{"formula": "Si₂SnGe", "sg": "P31m", "xc": "ML-r²SCAN", "shear modulus [GPa]": 49}
{"formula": "NiSn₃Hf₄", "sg": "I4/mmm", "xc": "ML-r²SCAN", "shear modulus [GPa]": 46}
{"formula": "SnSe (tin selenide)", "sg": "Pnma", "xc": "ML-r²SCAN+rVV10", "shear modulus [GPa]": 19}
{"formula": "TlPH₂Se₂", "sg": "C2/m", "xc": "ML-r²SCAN+rVV10", "shear modulus [GPa]": 6}
{"formula": "Zn₄Hf₈N₅", "sg": "P3̄m1", "xc": "ML-r²SCAN", "shear modulus [GPa]": 100}
{"formula": "CoNiF5", "sg": "C2/c", "xc": "ML-r²SCAN+U", "shear modulus [GPa]": 38}
{"formula": "Os₇V₂C", "sg": "P4/mmm", "xc": "ML-r²SCAN", "shear modulus [GPa]": 222}
{"formula": "BiIn₇Cs₈Cl₃₂", "sg": "P1̄", "xc": "ML-r²SCAN", "shear modulus [GPa]": 5}
{"formula": "TcPbF₆", "sg": "R3̄", "xc": "ML-r²SCAN+rVV10", "shear modulus [GPa]": 16}
{"formula": "MgIrIn4", "sg": "I4/mcm", "xc": "ML-r²SCAN", "shear modulus [GPa]": 26}
{"formula": "ZnOs₅Cr₂B₂", "sg": "C2/m", "xc": "ML-r²SCAN", "shear modulus [GPa]": 153}
{"formula": "TcTeBr2", "sg": "P-1", "xc": "ML-r²SCAN+rVV10", "shear modulus [GPa]": 13}
{"formula": "Y2Ni2Sc", "sg": "Cmmm", "xc": "ML-r²SCAN", "shear modulus [GPa]": 24}
{"formula": "IrRh₂Mo", "sg": "Amm2", "xc": "ML-r²SCAN", "shear modulus [GPa]": 158}
{"formula": "La₂Sn₂O₇ (lanthanum stannate)", "sg": "Cmc2₁", "xc": "ML-r²SCAN", "shear modulus [GPa]": 65}
{"formula": "SnMgAg₂Te₄", "sg": "I4̄2m", "xc": "ML-r²SCAN", "shear modulus [GPa]": 13}